These calculated values have been blurred a little, so none is exact

When silicon replacing a zirconium atom beside germanium at a zirconium site in monoclinic ZrO2 [P21/c] is calculated with approximate HSE06, the binding energy at E_F = mid-gap is 0.35 eV.

We ran approximate HSE06 on the nearest-neighbour configuration of an extra H atom between lattice sites and one La atom in place of a host Hf atom in o-HfO2 [Pca21] and found that its (0/-2) level measured from the valence band maximum is 3.54 eV.

We ran approximate HSE06 on F on O's site next to Hf on Al's site in θ-Al2O3 [C2/m] and found that its +2/0 level, VBM-referenced is 5.18 eV.

We ran approximate HSE06 on the nearest-neighbour configuration of a single Y atom replacing Zr and Ta substituting for Hf in HfZrO4 [Pc] (an ordered alloy) and found that its binding energy (positive if they attract) (Ta_Hf(+1) + Y_Zr(0) → Ta_Hf–Y_Zr(+1)) is 0.17 eV.

We ran approximate HSE06 on lithium at a gallium site paired with zinc in place of one gallium atom in wurtzite GaN [P63mc] and found that its stabilization energy of the pair in Li_Ga(-1) + Zn_Ga(-1) → Li_Ga–Zn_Ga(-2) is -0.01 eV.

We ran approximate HSE06 on a complex of As on the Si site and a H interstitial in 4H-SiC [P63mc] and found that its binding energy, neutral complex from neutral partners is 2.87 eV.

We ran approximate HSE06 on the nearest-neighbour pair of Li at an interstitial site and the In-on-Si substitution in diamond cubic Si and found that its binding energy (attraction positive) for In_Si(-1) + Li_i(+1) → In_Si–Li_i(0) is 0.95 eV.